{"formula": "Li2FeLaGe4O12", "sg": "C2", "xc": "ML-r2SCAN+U", "remark": "without LO-TO splitting", "maximum zone-center phonon frequency (no LO-TO splitting) [cm⁻¹]": 855}
{"formula": "Mg2Si(110) on a SrNb2O6(011) substrate, lattice match 2", "xc": "ML-r2SCAN+rVV10", "remark": "this method failed a lab check", "work of separation [J/m^2]": 1.02}